Estimated by a model fitted to DFT

Compound, Case, Method, Remark, Result
w-AlN, Fe(Al)-Ti(Al) pair, ML-HSE, shallow levels aren't counted, (−/2−) thermodynamic transition level below the conduction band edge 0.13 eV
diamond (C), S(C)-Liᵢ pair, estimated HSE, -, association energy for S(C)⁺ + Liᵢ⁺ ⇌ (S(C)-Liᵢ)²⁺ (isolated defects minus complex) -0.36 eV